At the ML-r2SCAN+rVV10 level, an In (101) contact to 1L-MoS<sub>2</sub> shows an unrelaxed work of separation W<sub>sep</sub> of 0.46 J/m2.

According to ML-r2SCAN+rVV10, a ZrSiSe contact to 1L-PtTe<sub>2</sub> has an unrelaxed work of separation W<sub>sep</sub> of 0.32 J/m2.

At the ML-r2SCAN+rVV10 level, a Cu (111) contact to 1L-MoS<sub>2</sub> shows an unrelaxed work of separation W<sub>sep</sub> of 1.00 J/m2.

According to ML-r2SCAN+rVV10, an In (001) contact to 1L-SnS<sub>2</sub> has an unrelaxed work of separation W<sub>sep</sub> of 0.86 J/m2.

According to ML-r2SCAN+rVV10, an Au (100) contact to 1L-ZrS<sub>3</sub> has an unrelaxed work of separation W<sub>sep</sub> of 0.63 J/m2.

At the ML-r2SCAN+rVV10 level, a TaN (100) contact to 1L-Sb<sub>2</sub>Te<sub>3</sub> shows an unrelaxed work of separation W<sub>sep</sub> of 1.86 J/m2.

According to ML-r2SCAN+rVV10, a Mo (111) contact to 1L-arsenene has an unrelaxed work of separation W<sub>sep</sub> of 4.41 J/m2.

According to ML-r2SCAN+rVV10, monolayer α-In2Se3 (tetrahedral In down) on Pd(111) has an unrelaxed work of separation W<sub>sep</sub> of 1.19 J/m2.

At the ML-r2SCAN+rVV10 level, an Y (10-10) contact to 1L-ZrS<sub>3</sub> shows an unrelaxed work of separation W<sub>sep</sub> of 6.20 J/m2.

At the ML-r2SCAN+rVV10 level, a Co (10-10) contact to 1L-arsenene shows an unrelaxed work of separation W<sub>sep</sub> of 2.03 J/m2.

According to ML-r2SCAN+rVV10, monolayer BiOI on AuAl2(111) has an unrelaxed work of separation W<sub>sep</sub> of 0.34 J/m2.

At the ML-r2SCAN+rVV10 level, an AuAl<sub>2</sub> (111) contact to 1L-WSSe (Se side down) shows an unrelaxed work of separation W<sub>sep</sub> of 0.48 J/m2.

At the ML-r2SCAN+rVV10 level, monolayer ZrNCl on Ir(111) shows an unrelaxed work of separation W<sub>sep</sub> of 0.38 J/m2.

At the ML-r2SCAN+rVV10 level, a Ru (10-11) contact to 1L-WSi<sub>2</sub>N<sub>4</sub> shows an unrelaxed work of separation W<sub>sep</sub> of 0.61 J/m2.

At the ML-r2SCAN+rVV10 level, a Td-WTe<sub>2</sub> contact to 1L-BiOI shows an unrelaxed work of separation W<sub>sep</sub> of 0.21 J/m2.

At the ML-r2SCAN+rVV10 level, an In (101) contact to 1L-BiOCl shows an unrelaxed work of separation W<sub>sep</sub> of 0.29 J/m2.

At the ML-r2SCAN+rVV10 level, monolayer WS2 on Ti2CCl2 shows an unrelaxed work of separation W<sub>sep</sub> of 0.30 J/m2.

At the ML-r2SCAN+rVV10 level, a Ti (0001) contact to 1L-antimonene shows an unrelaxed work of separation W<sub>sep</sub> of 2.21 J/m2.

At the ML-r2SCAN+rVV10 level, a Pb (111) contact to 1L-GaTe shows an unrelaxed work of separation W<sub>sep</sub> of 0.33 J/m2.

According to ML-r2SCAN+rVV10, a Tl (0001) contact to 1L-MoSSe (Se side down) has an unrelaxed work of separation W<sub>sep</sub> of 0.46 J/m2.

At the ML-r2SCAN+rVV10 level, a ZrSiS contact to 1L-Bi<sub>2</sub>Se<sub>3</sub> shows an unrelaxed work of separation W<sub>sep</sub> of 0.30 J/m2.

At the ML-r2SCAN+rVV10 level, a Tl (10-10) contact to 1L-BiOI shows an unrelaxed work of separation W<sub>sep</sub> of 0.32 J/m2.

According to ML-r2SCAN+rVV10, a NbC (100) contact to 1L-PtS<sub>2</sub> has an unrelaxed work of separation W<sub>sep</sub> of 1.12 J/m2.

At the ML-r2SCAN+rVV10 level, a TiN (100) contact to 1L-PtSe<sub>2</sub> shows an unrelaxed work of separation W<sub>sep</sub> of 1.02 J/m2.